Rough figures, taken from calculations and perturbed at random

formula & system & method & charge transition level (0/-1) below the conduction band minimum [eV] \\
\hline
orthorhombic Si2N2O & complex of carbon on the nitrogen site and a vacancy on the oxygen site & approximate HSE06 & 3.66 \\